Surrogate-model predictions

compound & symmetry & system & theory & remark & result \\
\hline
zinc-blende SiGe & - & pair made of substitutional C on the Ge site and substitutional vanadium on the Ge site, ordered mixed crystal & ML-estimated HSE06 & shallow levels aren't counted & (+1/−1) charge transition level below the CBM 0.65 eV \\
HfO2 & Pca21 & Mg_Hf-Na_Hf pair & ML-estimated HSE06 & shallow levels aren't counted & transition level below conduction band (0/-1) 5.08 eV \\
rutile SnO2 & P42/mnm & substitutional Ag on the Sn sublattice paired with a Ta_Sn substitution & ML-HSE06 & shallow levels aren't counted & 0/-1 level below the conduction band minimum 1.78 eV \\
3C-SiC & - & Ga occupying one Si site immediately neighbouring the Mg-on-Si substitution & surrogate HSE06 & shallow levels aren't counted & 0/-1 level below the conduction band minimum 1.7 eV \\
wurtzite AlN & - & complex of a Mn atom occupying an Al site and interstitial C & ML-predicted HSE06 & shallow levels aren't counted & +1/0 level below the conduction band minimum 3.49 eV \\
bulk 2H-WSe2 & - & C_i-Cu_i pair & surrogate HSE06 & shallow levels aren't counted & charge transition level (0/-1) below the conduction band minimum 0.27 eV \\
diamond & - & nearest-neighbour pair of a single C interstitial and Ga on the C sublattice & ML-HSE06 & shallow levels aren't counted & distance of the -1/-2 level below the conduction band 1 eV \\
theta-Al2O3 & - & single La atom replacing Al directly beside C on the Al sublattice & ML-HSE06 & shallow levels aren't counted & charge transition level (-3/-4) below the conduction band minimum 0.23 eV \\
rock-salt MgO & - & 1NN complex of Ga substituting for Mg with Co at an interstitial site & ML-estimated HSE06 & shallow levels aren't counted & energy of the +2/+1 transition below the conduction band bottom 1.76 eV \\
β-Ga2O3 & - & S on O's site next to interstitial K & surrogate HSE06 & shallow levels aren't counted & transition level below conduction band (+3/+1) 2.89 eV \\
germanium & - & 1NN complex of the Pt-on-Ge substitution with the P-on-Ge substitution & ML-predicted HSE06 & shallow levels aren't counted & +1/0 level below the conduction band minimum 0.5 eV \\
β-Si3N4 & - & single C interstitial next to one Cd atom in place of a host Si atom & estimated HSE06 & shallow levels aren't counted & energy of the -2/-4 transition below the conduction band bottom 0.95 eV \\
InGaZnO4 & P2/m & B_In substitutional defect and one Na atom in place of a host Ga atom on neighbouring sites, an ordered alloy & estimated HSE06 & shallow levels aren't counted & transition level below conduction band (+2/+1) 2.94 eV \\
c-BAs & - & Si_B-N_i complex & estimated HSE06 & shallow levels aren't counted & +1/0 thermodynamic level below the CBM 1.8 eV \\
cubic Y2O3 & Ia-3 & substitutional N on the O site adjacent to a single Sn atom replacing Y & ML-estimated HSE06 & shallow levels aren't counted & CBM-referenced depth of ε(+4/+3) 4.69 eV \\
rhombohedral LaAlO3 & - & complex of a Be_La substitution and substitutional Sr on the Al sublattice & surrogate HSE06 & shallow levels aren't counted & E_C − ε(+2/+1) 4.79 eV \\